Estimates for ideal, clean interfaces

K2PtCl4(111) [P4/mmm] on a RbHoSe2(10-11) [R-3m] substrate by ML-estimated r²SCAN+rVV10 → W_sep 0.57 J/m²
R-3m Bi(01-12) on P-3m1 La2O3(0001) by ML-estimated r²SCAN+rVV10 (remark: this method failed a lab check: work of separation) → W_sep 0.41 J/m²
I4/m Nb5Te4(110) on I41/amd Sn(100) by ML-estimated r²SCAN+rVV10 → W_sep 0.66 J/m²
Cmcm NiB(010) on Pm-3m LaMg(110) by ML-estimated r²SCAN+rVV10 → W_sep 2.65 J/m²
YSi(111) [Cmcm] on a SmRh(100) [Pm-3m] substrate by ML-estimated r²SCAN+rVV10 → W_sep 3.44 J/m²
P63/mmc Ti(10-11) on P63mc MoN(11-20) by ML-estimated r²SCAN+rVV10 → W_sep 5.27 J/m²
Pnma PtGe(001) on P6/mmm YSi2(10-10) by ML-estimated r²SCAN+rVV10 → W_sep 2 J/m²
Im-3m V(110) on Fm-3m Rh2P(111) by ML-estimated r²SCAN+rVV10 → W_sep 4.16 J/m²
P6/mmm VB2(10-12) on I-42m Cu2CdSnTe4(001) by ML-estimated r²SCAN+rVV10 (remark: this method failed a lab check: work of separation) → W_sep 2.07 J/m²
AuBr(001) [P42/ncm] on a Li3TaO4(001) [C2/c] substrate by ML-estimated r²SCAN+rVV10 → W_sep 0.26 J/m²
LaCu2(0001) [P6/mmm] on an YZn(100) [Pm-3m] substrate by ML-estimated r²SCAN+rVV10 → W_sep 3.09 J/m²
I4/mcm W2B(101) on P42/mnm MoO2(100) by ML-estimated r²SCAN+rVV10 → W_sep 3 J/m²
MoSi2(101) [I4/mmm] on a TaN(10-10) [P-6m2] substrate by ML-estimated r²SCAN+rVV10 → W_sep 2.22 J/m²
CoAl(110) on ZrO2(001) (baddeleyite structure) by ML-estimated r²SCAN+rVV10 (remark: this method failed a lab check: a work of adhesion's change between two substrates) → W_sep 1.58 J/m²
Ag(111) in contact with TiSi(210) by ML-estimated r²SCAN+rVV10 (remark: this method has passed no lab check, and failed one on pairs that react) → W_sep 1.99 J/m²
P-3m1 SrMg2Sb2(0001) on P63/mmc WS2(0001) by ML-estimated r²SCAN+rVV10 → W_sep 0.41 J/m²
Pt2B(0001) [P63/mmc] on a Ti8C5(0001) [R-3m] substrate by ML-estimated r²SCAN+rVV10 → W_sep 6.02 J/m²
CdTe(100) [F-43m] on a Ca4Sb2O(001) [I4/mmm] substrate by ML-estimated r²SCAN+rVV10 → W_sep 0.7 J/m²
Ir3Si(101) [I4/mcm] on a GdGaO3(110) [Pnma] substrate by ML-estimated r²SCAN+rVV10 (remark: this method failed a lab check: work of separation) → W_sep 1.89 J/m²
Zn(0001) in contact with LaOCl(001) by ML-estimated r²SCAN+rVV10 (remark: this method failed a lab check: a work of adhesion's change between two substrates) → W_sep 0.34 J/m²
Ag5SbS4(110) [Cmc21] on a Sn2S3(001) [Pnma] substrate by ML-estimated r²SCAN+rVV10 → W_sep 0.41 J/m²
Ti5Al2C3(0001) [R-3m] on a Sc5Si3(0001) [P63/mcm] substrate by ML-estimated r²SCAN+rVV10 → W_sep 3.6 J/m²
MgSb2O6(100) [P42/mnm] on a ScPdSb(110) [F-43m] substrate by ML-estimated r²SCAN+rVV10 → W_sep 2.74 J/m²
Pnma Ca2Si(001) on P63mc CdSe(11-20) by ML-estimated r²SCAN+rVV10 → W_sep 1.18 J/m²
YSe(100) [Fm-3m] on an AgAlSe2(110) [I-42d] substrate by ML-estimated r²SCAN+rVV10 (remark: this method failed a lab check: work of separation) → W_sep 0.9 J/m²
P63/mmc V2GaC(10-10) on Fd-3m LiZn(100) by ML-estimated r²SCAN+rVV10 → W_sep 1.72 J/m²
Pt(111) in contact with Nb-terminated NbB2(0001) by ML-estimated r²SCAN+rVV10 (remark: this method has passed no lab check, and failed one on pairs that react) → W_sep 6.14 J/m²
CuAl2(211) [I4/mcm] on a Nb3Si2(111) [P4/mbm] substrate by ML-estimated r²SCAN+rVV10 → W_sep 3.49 J/m²
Fm-3m Co2MnSi(110) on Pnma CsPbBr3(010) by ML-estimated r²SCAN+rVV10 (remark: this method failed a lab check: work of separation) → W_sep 0.87 J/m²
Ba3SnO(110) [Pm-3m] on a V2AlC(0001) [P63/mmc] substrate by ML-estimated r²SCAN+rVV10 → W_sep 1.34 J/m²
Tl(0001) [P63/mmc] on a Pd3P2S8(0001) [P-3m1] substrate by ML-estimated r²SCAN+rVV10 (remark: this method failed a lab check: work of separation) → W_sep 0.23 J/m²
Fd-3m HfW2(111) on P-4m2 InGaSb2(001) [zincblende (100)] by ML-estimated r²SCAN+rVV10 (remark: this method failed a lab check: work of separation) → W_sep 3.52 J/m²